1. orthorhombic Ba4Ca2Cr3N9 [#36], (1 0 1) face, from the bulk band edges: ML-r²SCAN E_vac − E_VBM 2.13 eV
2. monoclinic Y2Au5Br21 [#13], (1 0 -2) face, from the bulk band edges: ML-HSE06 E_vac − E_VBM 7.62 eV
3. orthorhombic BaCa2(CO3)2F2 [#63], (1 0 0) face, from the bulk band edges: ML-HSE06 E_vac − E_VBM 6.71 eV
4. Sr2Y2(B2O5)(BO3)2 [P-1], (101) surface, from the bulk band edges: ML-r²SCAN E_vac − E_VBM 6.27 eV
5. orthorhombic Rb2LiAl3H12 [#45], (1 0 0) face, from the bulk band edges: ML-r²SCAN E_vac − E_VBM 5.82 eV
6. monoclinic Sr2Bi2O2Se3 [#12], (0 0 1) face, from the bulk band edges: ML-HSE06 E_vac − E_VBM 5.20 eV
7. NaCl·2H2O [P21/c], (100) surface, from the bulk band edges: ML-r2SCAN+rVV10 E_vac − E_VBM 6.97 eV
8. monoclinic Ba2CoGe2O7 [#15], (1 1 1) face, from the bulk band edges: ML-r2SCAN+U E_vac − E_VBM 4.78 eV
9. Rb2AcReN4 [Pmn21], (110) surface, from the bulk band edges: ML-r²SCAN E_vac − E_VBM 2.55 eV
10. trigonal Y2LuN3 [#164], (0001) face, from the bulk band edges: ML-HSE06 E_vac − E_VBM 3.07 eV
11. La2ZnO3F2 [Cccm], (010) surface, from the bulk band edges: ML-r2SCAN+U E_vac − E_VBM 5.86 eV
12. LiVO3 [Pbcm], (010) surface, from the bulk band edges: ML-r²SCAN E_vac − E_VBM 8.34 eV
13. tetragonal neodymium vanadate [#88], (1 1 2) face, from the bulk band edges: ML-HSE06 (remark: 4f levels left out) E_vac − E_VBM 8.20 eV
14. triclinic Rb2Na2SnO4 [#2], (0 1 -1) face, from the bulk band edges: ML-HSE06 E_vac − E_VBM 4.49 eV
15. monoclinic K2Ti2O3Se2 [#12], (1 3 -3) face, from the bulk band edges: ML-HSE06 E_vac − E_VBM 5.54 eV
16. rhombohedral Ca3MoO6 [#148], (01-12) face, from the bulk band edges: ML-HSE06 E_vac − E_VBM 5.77 eV
17. orthorhombic SSb2O6 [#60], (0 1 0) face, from the bulk band edges: ML-r2SCAN+U E_vac − E_VBM 7.39 eV
18. cubic FrK2Sb [#225], (1 1 1) face, from the bulk band edges: ML-r²SCAN E_vac − E_VBM 1.91 eV
19. monoclinic lithium metathioborate [#4], (1 0 -1) face, from the bulk band edges: ML-HSE06 E_vac − E_VBM 6.81 eV
20. monoclinic HfCu2SnTe4 [#4], (1 1 1) face, from the bulk band edges: ML-HSE06 E_vac − E_VBM 4.88 eV
21. rhombohedral LuYMgSnO6 [#146], (10-14) face, from the bulk band edges: ML-r²SCAN E_vac − E_VBM 7.00 eV
22. BaCa2P2 [P-3m1], (10-11) surface, from the bulk band edges: ML-r2SCAN+rVV10 E_vac − E_VBM 3.45 eV
23. orthorhombic Ba2IrO5 [#62], (0 0 1) face, from the bulk band edges: ML-HSE06 E_vac − E_VBM 4.38 eV
24. BaAu2SnS4 [C2221], (001) surface, from the bulk band edges: ML-HSE06 E_vac − E_VBM 4.20 eV